formula  space group  case  theory  remark  result
amorphous Hf75Si25 oxynitride with 47% N  -  -  ML-r2SCAN  a learned potential made the glass  total dielectric constant (electronic + ionic) 19.4
Be9Nb3N10  P1, No. 1  -  ML-PBEsol  -  electron-phonon resistivity at 300 K 69 μΩ cm
amorphous SiO2/HfO2 with an oxide layer of Sm  -  -  ML-r2SCAN  a learned potential made the glass; this method failed a lab check; the HfO2 is largely crystalline  change in threshold voltage -0.492 V
YCu3  R-3m, No. 166  (10-14) surface plane  ML-r2SCAN+rVV10  -  γ_surf 1.65 J m⁻²
GaGeSe glass (atomic ratio Ga:Ge:Se = 40:9:51)  -  -  ML-r2SCAN+rVV10  a learned potential made the glass  Young's modulus E 44.6 GPa
SrTiO3/LaAl0.5Sc0.5O3 heterojunction, strained to Sr0.5Pb0.5TiO3 (001)  -  -  an ML model of a dielectric-dependent hybrid+SOC  this method failed a lab check  valence-band offset (SrTiO3 minus LaAl0.5Sc0.5O3) 0.36 eV
cubic Mg3N2  -  sulfur on the nitrogen site  ML-HSE06  further charges may be stable  charge-state transition level (1+/0) referenced to the VBM 2.73 eV
Gd2Y4In3Cl21  Pnma, No. 62  at T = 300 K  ML-r2SCAN+rVV10  -  lattice thermal conductivity without isotope scattering 0.35 W/mK
Y2Zn3Si  Pmc2_1, No. 26  (110) surface plane  ML-LDA  -  γ_surf 1.51 J m⁻²
Ti-terminated Ti2SC (0001) (211 MAX structure) with a CuPd (110) overlayer  -  -  ML-r2SCAN+rVV10  this method failed a lab check  separation work 4.65 J m⁻²
Pm-3m Fe4N(100) on I4/m Ti5Te4(100), fit 3  -  -  ML-r2SCAN+rVV10  this method failed a lab check  ideal work of separation (W_sep) 1.70 J m⁻²
Si–Ta–Al–O–N glass (22.9 at.% Si, 8.3 at.% Ta, 5.1 at.% Al, 42.7 at.% O and 21 at.% N)  -  -  ML-r2SCAN  a learned potential made the glass  ΔE_form -2.22 eV/atom
PdHg (110) [P4/mmm]/MoS2 (0001) [R3m] stack  -  -  ML-r2SCAN+rVV10 with HSE06 band edges  this method failed a lab check  Schottky barrier Φn 0.43 eV
Cu2CdGeSe4  I-42m, No. 121  hydrogen interstitial  an ML model of the study of a defect (r2SCAN, against HSE06's band edges)  further charges may be stable  defect formation energy at mid-gap under the most favorable growth conditions 1.53 eV
Cu3S2O9  Pnma, No. 62  -  ML-r2SCAN  without LO-TO splitting  top zone-centre optical mode 1197 1/cm
IrO2 (110)/Bi2Se3 monolayer contact  -  -  ML-r2SCAN+rVV10 with HSE06 band edges  this method failed a lab check  Schottky barrier Φn -0.23 eV